Surrogate-model predictions

Calculations on rhombohedral ZnGeO3(0001) on top of α-SeO2(100) with surrogate r²SCAN+rVV10 yield a work of separation of 0.43 J/m².
With surrogate r²SCAN+rVV10, we obtain for the Be(0001)/Sn-terminated Ti2SnC(0001) interface (remark: this method has passed no lab check, and failed one on pairs that react) a work of separation of 1.61 J/m².
Calculations on cubic AgCl(110) on top of cubic BeS(110) with surrogate r²SCAN+rVV10 yield a work of separation of 0.58 J/m².
With surrogate r²SCAN+rVV10, we obtain for B2 HoHg(100) on top of face-centered cubic Pb(110) a work of separation of 2.05 J/m².
With surrogate r²SCAN+rVV10, we obtain for orthorhombic CuSe2(010) on top of tetragonal HfSiS(001) a work of separation of 0.31 J/m².
Calculations on NaCl-type TbAs(100) on top of cubic LaMg(100) with surrogate r²SCAN+rVV10 yield a work of separation of 2.04 J/m².
Calculations on C2/m SrBi2O4(100) on F-43m CdSe(110) with surrogate r²SCAN+rVV10 yield a work of separation of 0.43 J/m².
Calculations on R-3m Bi4Te3(10-14) on Pnma PbCl2(001) with surrogate r²SCAN+rVV10 yield a work of separation of 0.35 J/m².
With surrogate r²SCAN+rVV10, we obtain for Pm-3n Nb3Au(100) on P63/mmc Sr(0001) a work of separation of 2.17 J/m².
With surrogate r²SCAN+rVV10, we obtain for Fm-3m Pt(111) on Pna21 CdP2(010) (remark: this method failed a lab check: work of separation) a work of separation of 2.52 J/m².
With surrogate r²SCAN+rVV10, we obtain for the Mo(110)/α-silicon nitride-structured Si3N4(0001) interface (remark: this method failed its lab check) a work of separation of 3.07 J/m².
With surrogate r²SCAN+rVV10, we obtain for orthorhombic Ru2Si(100) on top of cubic ScPd3(110) a work of separation of 4.22 J/m².
Calculations on rhombohedral Ni3C(10-14) on top of B1 NdTe(100) with surrogate r²SCAN+rVV10 yield a work of separation of 2.52 J/m².
With surrogate r²SCAN+rVV10, we obtain for cubic LaNi2(110) on top of tetragonal Ba3SiO5(112) (remark: this method failed a lab check: work of separation) a work of separation of 1.5 J/m².
Calculations on B3 BeTe(100) on top of cubic perovskite RbGeI3(110) with surrogate r²SCAN+rVV10 yield a work of separation of 0.3 J/m².
With surrogate r²SCAN+rVV10, we obtain for P6/mmm AlB2(0001) on Im-3m Cs(110) a work of separation of 1.2 J/m².
With surrogate r²SCAN+rVV10, we obtain for hexagonal Ti2GaC(0001) on top of tetragonal TaP(103) a work of separation of 4.27 J/m².
With surrogate r²SCAN+rVV10, we obtain for P-3m1 Ag2F(01-11) on Fm-3m HfC(100) a work of separation of 1.86 J/m².
With surrogate r²SCAN+rVV10, we obtain for Pm-3m TiRe(111) on P-3m1 Co2AlSi2(0001) a work of separation of 4.8 J/m².
With surrogate r²SCAN+rVV10, we obtain for B2 ThTe(110) on top of β-Co(100) a work of separation of 2.96 J/m².
With surrogate r²SCAN+rVV10, we obtain for cubic SrSe(100) on top of ferroelectric orthorhombic HfO2(100) a work of separation of 0.77 J/m².
With surrogate r²SCAN+rVV10, we obtain for Pnma CoB(110) on Pnma LaRhO3(001) (remark: this method failed a lab check: work of separation) a work of separation of 3.27 J/m².
With surrogate r²SCAN+rVV10, we obtain for Fm-3m NaCl(110) on Fm-3m Na2S(110) a work of separation of 0.45 J/m².
Calculations on hexagonal MgTe(10-10) on top of orthorhombic CrSBr(001) with surrogate r²SCAN+rVV10 yield a work of separation of 0.17 J/m².